Estimates for ideal, clean interfaces

Task: estimate the estimated r²SCAN+rVV10 result for CoAl (110) bonded to Sr-terminated SrHfO3 (010) (orthorhombic perovskite structure) (remark: this method failed a lab check: a work of adhesion's change between two substrates).
Answer: separation work 0.95 J/m2

Q: What does estimated r²SCAN+rVV10 give for Al (111) deposited on CsAu (110) (remark: this method failed a lab check: work of separation)?
A: The ideal work of separation (W_sep) is 0.99 J/m2.

Task: estimate the estimated r²SCAN+rVV10 result for MgCu2 (110) deposited on GaF3 (10-14) (remark: this method failed a lab check: work of separation).
Answer: ideal work of separation (W_sep) 2.38 J/m2

Task: estimate the estimated r²SCAN+rVV10 result for VNi3 (112) deposited on CrCl3 (0001) (remark: this method failed a lab check: work of separation).
Answer: ideal work of separation (W_sep) 0.41 J/m2

Q: What does estimated r²SCAN+rVV10 give for I41/amd LuPO4(100) on Cmc21 Ag2GeS3(010)?
A: The ideal work of separation (W_sep) is 0.34 J/m2.

Q: What does estimated r²SCAN+rVV10 give for TaMoN (001) deposited on InP (100) (remark: this method failed a lab check: work of separation)?
A: The ideal work of separation (W_sep) is 1.26 J/m2.

Q: What does estimated r²SCAN+rVV10 give for LiC (011) deposited on SrCeN2 (10-14)?
A: The ideal work of separation (W_sep) is 1.2 J/m2.

Task: estimate the estimated r²SCAN+rVV10 result for P-6m2 TaN(10-11) on R-3m RbTmS2(0001) (remark: this method failed a lab check: work of separation).
Answer: ideal work of separation (W_sep) 0.36 J/m2

Task: estimate the estimated r²SCAN+rVV10 result for ScB2 (0001) deposited on Zr2Ni (110).
Answer: ideal work of separation (W_sep) 7.56 J/m2

Q: What does estimated r²SCAN+rVV10 give for Au(001) on PbF2(110) (fluorite structure) (remark: this method failed a lab check: a work of adhesion's change between two substrates)?
A: The separation work is 0.57 J/m2.

Task: estimate the estimated r²SCAN+rVV10 result for TiW (100) [bcc (100)] deposited on ZrCoBi (100) (remark: this method failed a lab check: work of separation).
Answer: ideal work of separation (W_sep) 3.29 J/m2

Q: What does estimated r²SCAN+rVV10 give for Mg (10-10) deposited on SrAl4O7 (110) (remark: this method failed a lab check: work of separation)?
A: The ideal work of separation (W_sep) is 1.32 J/m2.

Task: estimate the estimated r²SCAN+rVV10 result for P-6m2 TaN(10-10) on C2/m AlNbO4(001) (remark: this method failed a lab check: work of separation).
Answer: ideal work of separation (W_sep) 0.63 J/m2

Task: estimate the estimated r²SCAN+rVV10 result for MgCu2 (100) deposited on ZnAl2Se4 (001) (remark: this method failed a lab check: work of separation).
Answer: ideal work of separation (W_sep) 1.35 J/m2

Task: estimate the estimated r²SCAN+rVV10 result for Cmcm Nb2B3(010) on Pm-3m YbHg(100).
Answer: ideal work of separation (W_sep) 2.64 J/m2

Task: estimate the estimated r²SCAN+rVV10 result for Pd20Te7 (11-20) deposited on NbAs (103).
Answer: ideal work of separation (W_sep) 2.03 J/m2

Task: estimate the estimated r²SCAN+rVV10 result for Pm-3m VTc(110) on P4/nmm LaOF(101) (remark: this method failed a lab check: work of separation).
Answer: ideal work of separation (W_sep) 1.37 J/m2

Q: What does estimated r²SCAN+rVV10 give for MoGe2 (101) deposited on hexagonal CdSe (10-10) (remark: this method failed a lab check: work of separation)?
A: The ideal work of separation (W_sep) is 1.06 J/m2.

Q: What does estimated r²SCAN+rVV10 give for SrCaSi (001) deposited on AgScSe2 (10-14)?
A: The ideal work of separation (W_sep) is 1.45 J/m2.

Q: What does estimated r²SCAN+rVV10 give for Au (001) bonded to Al-terminated V2AlC (0001) (211 MAX structure) (remark: this method has passed no lab check, and failed one on pairs that react)?
A: The separation work is 3.2 J/m2.

Q: What does estimated r²SCAN+rVV10 give for NbP (001) deposited on CoAl (110)?
A: The ideal work of separation (W_sep) is 4.18 J/m2.

Q: What does estimated r²SCAN+rVV10 give for P63mc CuI(11-20) on R-3m BaTiF6(10-10)?
A: The ideal work of separation (W_sep) is 0.23 J/m2.

Q: What does estimated r²SCAN+rVV10 give for Pb (111) bonded to GaN (10−10) (wurtzite structure) (remark: this method failed its lab check)?
A: The separation work is 0.95 J/m2.

Q: What does estimated r²SCAN+rVV10 give for Ag (001) bonded to YTaO4 (010) (M′-fergusonite structure) (remark: this method failed a lab check: a work of adhesion's change between two substrates)?
A: The separation work is 0.63 J/m2.